Machine-learning estimates, not calculations

## Pm-3m CsPbF3(100) on Fm-3m Cs2TeBr6(100)
estimated r2SCAN+rVV10 results
work of separation: 0.22 J/m²

## Cmcm Fe3Al2Si4(001)/Imma BaAg2(112)
estimated r2SCAN+rVV10 results
work of separation: 2.13 J/m²